Within ML-r2SCAN+rVV10, Rb2UOSe3 (Immm) is found to have a hole mass of 0.98 m_e.
Within ML-r2SCAN+rVV10, MnPd(110) on NbAs(001) (remark: this method failed a lab check) is found to have a work of separation of 3.70 J/m².
Within ML-r2SCAN+rVV10, PbSBr (C2/m, #12) is found to have a mean lattice thermal conductivity with one isotope of each element at 300 K by the Boltzmann equation in r2SCAN of 0.84 W/(m K).
Within ML-r2SCAN, Sr2Mg6Al2Pd4Au (R3, #146) is found to have a shear modulus of 22.5 GPa.